Compound & Symmetry & Theory & Remark & Result \\
\hline
La2PtP2 & I4/mmm & ML-r2SCAN meta-GGA & - & bulk modulus 93 GPa \\
amorphous 71.8ZnO·28.2Bi2O3 & - & ML-r2SCAN+rVV10 & a learned potential made the glass & density 7.31 g/cm³ \\
Mg12Ir3Ru10Rh5 & I-4 & ML-r2SCAN meta-GGA & - & predicted band gap 0.00 eV \\
Ca2LaRhO5 & Cmc2_1 & ML-r2SCAN meta-GGA & without LO-TO splitting & top optical phonon 627 cm-1 \\